Machine-learning estimates, not calculations

crystal	space group	case	theory	remark	result
bixbyite Y2O3	-	nearest-neighbour configuration of an extra Na atom between lattice sites and C occupying one O site	ML-estimated HSE06	-	pair binding energy for a Fermi level at the conduction band's bottom 0.63 eV
bulk 2H-MoS2	-	complex of Ge on the Mo site and a Fe atom at an interstitial site	ML-predicted HSE06	-	charge-neutral pair binding energy 2.58 eV
zinc-blende AlAs	-	complex of substitutional N on the As sublattice and an extra, interstitial Fe atom	ML-predicted HSE06	shallow levels aren't counted	position of the +2/+1 level above the VBM 0.18 eV
rutile SnO2	-	1NN complex of a vacancy left by a missing Sn atom with the B-on-Sn substitution	estimated HSE06	-	binding energy (positive if they attract) (between neutral defects) 1.62 eV
SnO	P4/nmm	In atom at an interstitial site with charge +1, tetragonal	estimated HSE06	-	migration enthalpy 0.72 eV
4H-SiC	P63mc	tellurium atom occupying a carbon site paired with titanium replacing a silicon atom	estimated HSE06	shallow levels aren't counted	transition level above valence band (+1/0) 2.51 eV
cuprite (Cu2O)	-	nearest-neighbor pair of interstitial hydrogen and a carbon atom occupying a copper site	ML-estimated HSE06	shallow levels aren't counted	transition level above valence band (+1/0) 0.54 eV
2H-WSe2	P63/mmc	Br_Se substitutional defect adjacent to P occupying one Se site	estimated HSE06	-	binding energy for all-neutral constituents 1.73 eV
HfO2	-	P substituting O and migrating via a O vacancy carrying total charge +1, polar orthorhombic	surrogate r2SCAN	-	diffusion barrier 1.73 eV
fluorite CaF2	-	I atom occupying a F site next to an extra, interstitial Co atom	ML-estimated HSE06	-	energy lowering upon pairing, I_F(+2) + Co_i(+2) → I_F–Co_i(+4) -1.01 eV
silicon	-	Pd substituting for Si beside substitutional Bi on the Si sublattice	ML-estimated HSE06	-	binding energy of the complex formed via Bi_Si(0) + Pd_Si(-1) → Bi_Si–Pd_Si(-1) 0.79 eV
rhombohedral perovskite LaAlO3	-	nearest-neighbour pair of substitutional Fe on the La site and one Fe atom in place of a host Al atom	estimated HSE06	shallow levels aren't counted	-1/-2 thermodynamic level (from VBM) 3.57 eV
beta-Ga2O3	C2/m	S-on-O substitution in the first coordination shell of substitutional Mo on the Ga site	ML-estimated HSE06	shallow levels aren't counted	thermodynamic +2/+1 level above the valence band 1.97 eV
bixbyite In2O3	-	F interstitial adjacent to the O interstitial	surrogate HSE06	-	fixed-charge binding energy (q = 0) 0.73 eV
wurtzite ZnO	P63mc	Be-on-Zn substitution with a vacant O site as its nearest neighbour	surrogate HSE06	shallow levels aren't counted	transition level above valence band (+2/0) 2.05 eV
HfZrO4	Pc	1NN complex of one Al atom in place of a host Zr atom with the Fe_Zr substitutional defect, an ordered alloy	ML-estimated HSE06	shallow levels aren't counted	energy of the -1/-2 transition below the conduction band bottom 4.1 eV
bromellite (BeO)	-	Cl_O substitutional defect with Si substituting for Be as its nearest neighbour	estimated HSE06	shallow levels aren't counted	transition level above valence band (+3/+1) 5.24 eV
diamond	-	interstitial Mn with Si occupying one C site as its nearest neighbour	ML-predicted HSE06	shallow levels aren't counted	transition level above valence band (+1/0) 3.91 eV
wurtzite GaN	-	first-neighbour pair formed by a single Ga interstitial and an interstitial Li atom	ML-estimated HSE06	shallow levels aren't counted	+4/+2 charge-state transition energy above the VBM 1.54 eV
GeO2	P3121	interstitial C diffusion, α-quartz, charge 0	ML-estimated HSE06	-	activation energy for migration 2.13 eV
Y3Al5O12	-	mobile interstitial Zr, q = +2, garnet	surrogate r2SCAN	-	kinetic barrier to long-range diffusion 1.33 eV
zincblende SiGe	No. 216	complex formed by a Be interstitial and vanadium incorporated on the Ge sublattice, alloy with ordered site occupancy	ML-predicted HSE06 hybrid DFT	-	pairing energy (energy cost of separating the pair) for vanadium_{Ge}^1- + Be_{i}^0 -> (vanadium_{Ge}–Be_{i})^1- 0.45 eV
α-quartz SiO2	-	Cu atom at an interstitial site beside a Li atom occupying a Si site	surrogate HSE06	shallow levels aren't counted	energy of the 0/-1 transition above the valence band top 2.99 eV
Ge-I	-	N on Ge's site next to interstitial F	ML-HSE06	-	fixed-charge binding energy (q = 0) 1.13 eV